Estimated by a model fitted to DFT

With ML-estimated r2SCAN+rVV10, we obtain for TiW(110) [Fd-3m] [bcc (110)] deposited on LaCd(110) [Pm-3m] a work of separation (WoS) of 2.64 J/m^2. With ML-estimated r2SCAN+rVV10, we obtain for the Na(110)/Si-terminated W5Si3(110) interface (remark: this method has passed no lab check, and failed one on pairs that react) an interfacial cleavage energy of 1.29 J/m^2. Calculations on Fddd TiSi2(001) on Pm-3m RuAl(111) with ML-estimated r2SCAN+rVV10 yield a work of separation (WoS) of 5.27 J/m^2. With ML-estimated r2SCAN+rVV10, we obtain for Fm-3m Pt(111) on Pnma Co2Si(001) a work of separation (WoS) of 4.36 J/m^2. With ML-estimated r2SCAN+rVV10, we obtain for Pm-3m Ti3AlN(111) on P63/mmc Lu(0001) a work of separation (WoS) of 3.44 J/m^2. Calculations on I-42m V3S(110) on Pm-3m NbO(100) with ML-estimated r2SCAN+rVV10 yield a work of separation (WoS) of 3.24 J/m^2. With ML-estimated r2SCAN+rVV10, we obtain for Zr3Te(110) [I-4] deposited on SrPd2(110) [Fd-3m] a work of separation (WoS) of 3.6 J/m^2. Calculations on W(100) [Pm-3n] deposited on Ba2ZnSb2(010) [Ibam] with ML-estimated r2SCAN+rVV10 (remark: this method failed a lab check: work of separation) yield a work of separation (WoS) of 2.02 J/m^2. Calculations on Pd(111) on B-ended HfB2(0001) (aluminium diboride structure) with ML-estimated r2SCAN+rVV10 (remark: this method has passed no lab check, and failed one on pairs that react) yield an interfacial cleavage energy of 4.58 J/m^2. With ML-estimated r2SCAN+rVV10, we obtain for ZrTe(11-20) [P-6m2] deposited on FeRh(100) [Pm-3m] a work of separation (WoS) of 2.19 J/m^2. With ML-estimated r2SCAN+rVV10, we obtain for Zr5Al3C(10-10) [P63/mcm] deposited on PbTiO3(100) [P4mm] (remark: this method failed a lab check: work of separation) a work of separation (WoS) of 2.07 J/m^2. With ML-estimated r2SCAN+rVV10, we obtain for Fm-3m Ag(110) on I4/mmm Gd2BiO2(103) a work of separation (WoS) of 1.19 J/m^2. With ML-estimated r2SCAN+rVV10, we obtain for Mg(10-11) [P63/mmc] deposited on Ta2Ni(101) [I4/mcm] a work of separation (WoS) of 2.87 J/m^2. With ML-estimated r2SCAN+rVV10, we obtain for the In(101)/C49-structured TiSi2(111) interface (remark: this method has passed no lab check, and failed one on pairs that react) an interfacial cleavage energy of 1.35 J/m^2. Calculations on Ir3Ge7(110) [Im-3m] deposited on TiPtGe(110) [F-43m] with ML-estimated r2SCAN+rVV10 (remark: this method failed a lab check: work of separation) yield a work of separation (WoS) of 3.03 J/m^2. Calculations on P-6m2 NbN(10-10) on P-3m1 PdTe2(0001) with ML-estimated r2SCAN+rVV10 yield a work of separation (WoS) of 0.48 J/m^2. Calculations on Nb(110) [Im-3m] deposited on V3Si(111) [Pm-3n] with ML-estimated r2SCAN+rVV10 yield a work of separation (WoS) of 4.21 J/m^2. With ML-estimated r2SCAN+rVV10, we obtain for FeSi(110) [P213] deposited on ThSe2(101) [Pnma] a work of separation (WoS) of 1.15 J/m^2. With ML-estimated r2SCAN+rVV10, we obtain for F-43m TiNiSn(110) on P4/nmm LaOF(001) a work of separation (WoS) of 1.48 J/m^2. Calculations on Pm-3n V3Si(110) on P42/mnm IrO2(100) with ML-estimated r2SCAN+rVV10 yield a work of separation (WoS) of 7.23 J/m^2. Calculations on CdS(110) [F-43m] deposited on GaF3(01-12) [R-3c] with ML-estimated r2SCAN+rVV10 yield a work of separation (WoS) of 0.4 J/m^2. Calculations on Pm-3m ScPd3(110) on F-43m VFeSb(110) with ML-estimated r2SCAN+rVV10 (remark: this method failed a lab check: work of separation) yield a work of separation (WoS) of 3.41 J/m^2. With ML-estimated r2SCAN+rVV10, we obtain for Pt6Si5(001) [P21/m] deposited on Pt3Te4(0001) [R-3m] a work of separation (WoS) of 1.38 J/m^2. Calculations on Ti5Si3(10-11) [P63/mcm] deposited on Ta(110) [Im-3m] with ML-estimated r2SCAN+rVV10 yield a work of separation (WoS) of 4.22 J/m^2.